Neural-network predictions for known or invented materials

| formula | symmetry | theory | bulk modulus B0 [GPa] |
|---|---|---|---|
| HfCo2P2 | I4/mmm | ML-r2SCAN | 221 |
| tetragonal Bi5 La8 Te1 | I-4 | ML-r2SCAN | 50.4 |
| ZnScO2 | P21/c | ML-r2SCAN | 107 |
| triclinic O16 Pd1 Zr7 | P1 | ML-r2SCAN | 193 |
| tetragonal Al3 Ru1 Zn4 | P4/mmm | ML-r2SCAN | 123 |
| La2PdCu5 | Cmcm | ML-r2SCAN | 87 |
| triclinic O8 Sr2 Ti2 Zr1 | P1 | ML-r2SCAN | 136 |
| Zr6Rh3Si | Amm2 | ML-r2SCAN | 141 |
| tetragonal Cl1 F5 Rb2 Tc1 | I4mm | ML-r2SCAN | 21.9 |
| hexagonal N1 Pd3 | P6_3/mmc | ML-r²SCAN+rVV10 | 192 |
| monoclinic Ca1 F8 Zn3 | Cm | ML-r2SCAN | 71 |
| rhombohedral Al1 Au1 Pt2 Y4 | R-3m | ML-r2SCAN | 98 |
| cubic Br1 Cl6 Cs1 Ti2 | Pa-3 | ML-r2SCAN | 18.5 |
| orthorhombic Ca4 Li1 Ni1 Pt1 Sr1 | Cmcm | ML-r²SCAN+rVV10 | 26.6 |
| orthorhombic Ca6 Ge5 | Immm | ML-r2SCAN | 45.0 |
| La2Mg2TiAs6O22 | Fd-3m | ML-r²SCAN+rVV10 | 183 |